Estimates for ideal, clean interfaces

ML-r²SCAN+rVV10 predicts that SiTe2(0001) [P-3m1] on a ScPt(110) [Pm-3m] substrate has an ideal work of separation (W_sep) of 1.8 J m⁻². ML-r²SCAN+rVV10 predicts that SiO2(101) [P41212] on a SrMg2Bi2(0001) [P-3m1] substrate has an ideal work of separation (W_sep) of 1.97 J m⁻². ML-r²SCAN+rVV10 gives Nb2AlC(0001) [P63/mmc] on a Rb2PtC2(10-10) [P-3m1] substrate (remark: this method failed a lab check: work of separation) an ideal work of separation (W_sep) of 0.52 J m⁻². ML-r²SCAN+rVV10 predicts that C2/m Hf2Te(001) on P-3m1 ZrS2(0001) (remark: this method failed a lab check: work of separation) has an ideal work of separation (W_sep) of 0.81 J m⁻². ML-r²SCAN+rVV10 gives SiO2(100) [I-42d] on a K2SnCl6(110) [Fm-3m] substrate an ideal work of separation (W_sep) of 1.23 J m⁻². ML-r²SCAN+rVV10 predicts that Pm-3m NiAl(110) on Pnma NiGe(101) has an ideal work of separation (W_sep) of 2.97 J m⁻². ML-r²SCAN+rVV10 predicts that P63/mmc Os(0001) on P3121 AlAsO4(10-12) (remark: this method failed a lab check: work of separation) has an ideal work of separation (W_sep) of 2.31 J m⁻². ML-r²SCAN+rVV10 gives KBr(110) [Fm-3m] on a SiC2N4(100) [Pn-3m] substrate an ideal work of separation (W_sep) of 0.67 J m⁻². ML-r²SCAN+rVV10 gives Fm-3m ThSe(100) on P4/nmm BaZrN2(001) (remark: this method failed a lab check: work of separation) an ideal work of separation (W_sep) of 1.21 J m⁻². ML-r²SCAN+rVV10 predicts that Au(110) [Fm-3m] on a PdCoO2(01-12) [R-3m] substrate has an ideal work of separation (W_sep) of 1.59 J m⁻². ML-r²SCAN+rVV10 predicts that a Ni(001)/Ca-terminated CaZrO3(010) stack (remark: this method failed a lab check: a work of adhesion's change between two substrates) has a separation work of 1.45 J m⁻². ML-r²SCAN+rVV10 predicts that ZnSiN2(010) [Pna21] on an InGaN2(010) [Pmc21] [wurtzite (10-10)] substrate has an ideal work of separation (W_sep) of 2.14 J m⁻². ML-r²SCAN+rVV10 predicts that YNiSb(110) [F-43m] on a ZrSe3(001) [P21/m] substrate has an ideal work of separation (W_sep) of 1.16 J m⁻². ML-r²SCAN+rVV10 gives Ti5Si4(101) [P41212] on a SiO2(001) [I-42d] substrate (remark: this method failed a lab check: work of separation) an ideal work of separation (W_sep) of 2.4 J m⁻². ML-r²SCAN+rVV10 predicts that FeRh(110) [Pm-3m] on an YSb(100) [Fm-3m] substrate has an ideal work of separation (W_sep) of 2.18 J m⁻². ML-r²SCAN+rVV10 predicts that a Ni(001)/Ti-terminated Ti3AlC2(0001) stack (remark: this method has passed no lab check, and failed one on pairs that react) has a separation work of 5.29 J m⁻². ML-r²SCAN+rVV10 predicts that NbAs(101) [I41md] on a BaF2(110) [Fm-3m] substrate (remark: this method failed a lab check: work of separation) has an ideal work of separation (W_sep) of 0.82 J m⁻². ML-r²SCAN+rVV10 gives P63/mmc Cr2AlC(0001) on Fm-3m CdF2(111) (remark: this method failed a lab check: work of separation) an ideal work of separation (W_sep) of 2.13 J m⁻². ML-r²SCAN+rVV10 gives Pbcn AlTaO4(010) on F-43m InAs(110) an ideal work of separation (W_sep) of 0.39 J m⁻². ML-r²SCAN+rVV10 predicts that Cu6Sn5(100) [C2/c] on a MgTe2(110) [Pa-3] substrate (remark: this method failed a lab check: work of separation) has an ideal work of separation (W_sep) of 1.09 J m⁻². ML-r²SCAN+rVV10 gives Nb5Si3(101) [I4/mcm] on a GaN(11-20) [P63mc] substrate (remark: this method failed a lab check: work of separation) an ideal work of separation (W_sep) of 2.83 J m⁻². ML-r²SCAN+rVV10 gives an AgMg(110)/N-terminated Ti3AlN(001) stack (remark: this method has passed no lab check, and failed one on pairs that react) a separation work of 1.92 J m⁻². ML-r²SCAN+rVV10 gives Pt(110) [Fm-3m] on an AlInP2(100) [P-4m2] [zincblende (110)] substrate (remark: this method failed a lab check: work of separation) an ideal work of separation (W_sep) of 3.31 J m⁻². ML-r²SCAN+rVV10 predicts that I41/amd Sn(100) on P63/mmc AlTi4N3(0001) has an ideal work of separation (W_sep) of 3.46 J m⁻².